# Estimates from a network trained on simulations for possibly hypothetical materials (not first-principles results)

crystal, symmetry, system, method, remark, result
intermetallic RaSrAgIn3, Immm, "point defect V_Ag[0], Ag-rich", ML-r2SCAN meta-GGA, -, E_f 0.78 eV
magnesium selenide (100)/InGaSb2 (001) [zincblende (100)] interface, -, -, ML-r²SCAN+rVV10 with HSE06 band edges, -, ΔEv (MgSe relative to InGaSb2) -1.86 eV
Ga4BeAs4S, R3m, point defect S_As, ML-r²SCAN with HSE06 band edges, further charges may be stable, (0/+) CTL above the VBM 1.60 eV
strontium magnesium copper sulfide (Sr3Mg2Cu2S4), P-3m1, "(01-13) facet, from the bulk band edges", ML-HSE06 hybrid DFT, -, ionisation energy 3.39 eV
ReCoBa3KH13, F-43m, -, ML-r2SCAN meta-GGA, -, static dielectric constant ε0 10.8
lanthanum hafnium selenide (La2HfSe5), Pnma, -, ML-r²SCAN and r²SCAN+rVV10, -, high-frequency dielectric constant ε∞ 9.3
Sc3CuSi2, Pnma, (101) surface, ML-r²SCAN+rVV10, -, workfunction 3.27 eV
ordered Cs1.5K1.5In4Sn4, I4mm, -, ML-r2SCAN meta-GGA, -, intrinsic resistivity at 300 K 110 micro-ohm cm
PuS, Fm-3m, -, ML-HSE06 hybrid DFT, -, estimated energy band gap 0.00 eV
amorphous 54.2Ta2O5·30.5MgO·15.3Al2O3, -, -, ML-r²SCAN with HSE06's shift, a learned potential made the glass; this method failed a lab check, estimated Tauc bandgap Eg 4.83 eV
yttrium carbonate (Y2(CO3)3), I213, point defect Zr_Y, ML-r²SCAN with HSE06 band edges, further charges may be stable, (0/+) CTL above the VBM 5.34 eV
AgMg3PdP3O12, Pmmm, (010) facet, ML-r²SCAN+rVV10, -, ionisation energy 5.89 eV
La2CoN3, Immm, (110) surface, an ML model of the study of adsorption in HSE06 (starting from r²SCAN+rVV10's structures), -, adsorption energy E_ads of CO calculated with the HSE06 hybrid functional -1.67 eV
Pu2Te4RhPb, P-1, "Pu and Te on each other's sites, charge: 0", ML-r²SCAN+rVV10, -, total energy change on exchanging the positions of two nearby atoms 3.75 eV
Fe2PO4Cl, C2/c, -, ML-r²SCAN+U and HSE06, -, high-frequency dielectric constant ε∞ 3.16
Ba2SnN, P63/mmc, -, ML-r2SCAN meta-GGA, -, G 13.6 GPa